Machine-learning estimates for known or invented materials

Compound; Space group; Theory; Elastic tensor component C66 [GPa]
Si3Ni4Mo8Ir; Imm2; ML-r2SCAN; 128
Ti2Ni3RuSi4; P-4m2; ML-r2SCAN; 108
CsCu(SO4)F; C2/c; ML-r2SCAN; 15
Gd2Cr2Si3Rh2; P4/nmm; ML-r2SCAN; 101
CrSeBr; Pmmn; ML-r2SCAN+rVV10; 47
MoCo2Ga3; P4/mmm; ML-r2SCAN; 98
YTa3Cr4Ge8Pd4; C2/m; ML-r2SCAN; 78
Ca2Au3Hg4Al; P-4m2; ML-r2SCAN; 13
La5MgAl4; P4/mmm; ML-r2SCAN; 46
Zn3CdTe4; I-42m; ML-r2SCAN+rVV10; 29
Ag3SiPt4; I-42m; ML-r2SCAN+rVV10; 66
Ho3Ir2Ge3; Cmcm; ML-r2SCAN; 60
YPm5In6; Immm; ML-r2SCAN; 43
Sr2CaMn6O9; Immm; ML-r2SCAN+U; 63
Sr5PdPt; P2_1/m; ML-r2SCAN; 13
CuScSnSe4; Imma; ML-r2SCAN; 20